Neural-network predictions.

When bilayer FeI2 is calculated with ML-r²SCAN+rVV10 (remark: this method failed a lab check), the separation work is 0.216 J m⁻².